Estimates for ideal, clean interfaces

the hexagonal Ta₂GaC(0001)/trigonal PdTe₂(0001) interface was studied in estimated r²SCAN+rVV10, where its work of separation equals 2.71 J/m².

Within estimated r²SCAN+rVV10, Cmcm HfGe2(021) on Pm-3m SrTiO3(110) (remark: this method failed a lab check: work of separation) is found to have a work of separation of 1.18 J/m².

Cu(001) on VC(110) (rock salt structure) was studied in estimated r²SCAN+rVV10 (remark: this method has passed no lab check, and failed one on pairs that react), where its work of separation equals 3.77 J/m².

the orthorhombic Ir₂Si(001)/tetragonal BaWO₄(001) interface was studied in estimated r²SCAN+rVV10 (remark: this method failed a lab check: work of separation), where its work of separation equals 0.79 J/m².

the cubic YZn(100)/cubic Cu₁₅Si₄(100) interface was studied in estimated r²SCAN+rVV10, where its work of separation equals 3.22 J/m².

Within estimated r²SCAN+rVV10, the cubic Rh(110)/triclinic Nb₂Se₉(010) interface (remark: this method failed a lab check: work of separation) is found to have a work of separation of 2.55 J/m².

Within estimated r²SCAN+rVV10, the cubic MgSe(100)/orthorhombic Ba₃P₄(110) interface is found to have a work of separation of 0.47 J/m².

Within estimated r²SCAN+rVV10, the cubic Fe₃Al(100)/cubic Fe(100) interface is found to have a work of separation of 6.46 J/m².